Output of a DFT surrogate for possibly hypothetical materials

## LiScSn$_2$O$_6$ in Ia$\bar{3}$d
ML-r2SCAN results
electron effective mass m*: 0.4 m0

## LaCl$_2$·4H$_2$O in P2$_1$/c
ML-r²SCAN+rVV10 results
electron effective mass m*: 16 m0

## Cd$_4$Ga$_6$MoO$_{16}$ in I$\bar{4}$3m
ML-r2SCAN results
electron effective mass m*: 0.4 m0

## In22NiTeH28N2O13 in P-1
ML-r²SCAN+rVV10 results
electron effective mass m*: 0.7 m0

## C7H7MgNO6 in C2/c
ML-r²SCAN+rVV10 results
electron effective mass m*: 6 m0

## K$_3$SnS$_3$ in Pmmn
ML-r²SCAN+rVV10 results
electron effective mass m*: 1.1 m0

## Tl$_2$Ba$_2$O$_5$ in Pnma
ML-r2SCAN results
electron effective mass m*: 0.4 m0

## SrAg$_3$GaSe$_4$ in C2/c
ML-r2SCAN results
electron effective mass m*: 0.18 m0